Compound	Symmetry	Method	Effective mass of electrons [mₑ]
Au2GaAlSe4	No. 82	ML-r2SCAN+rVV10	0.069